Task: estimate the ML-r2SCAN result for the Ba-Pt-Cu-In compound Ba2Pt3CuIn4 (P-4m2).
Answer: reflectance at a wavelength of 650 nm 64.3 %

Q: What does ML-r2SCAN give for the ruthenium nickel zinc boride Ru2Ni5ZnB2 (I-4m2)?
A: The reflectance at a wavelength of 650 nm is 64.0 %.

Q: What does ML-r2SCAN give for BaPtCuSi5 (Imm2)?
A: The reflectance at a wavelength of 650 nm is 55.0 %.

Q: What does ML-r2SCAN give for the cobalt zirconium arsenide CoZr3As2 (Ibam)?
A: The reflectance at a wavelength of 650 nm is 49.0 %.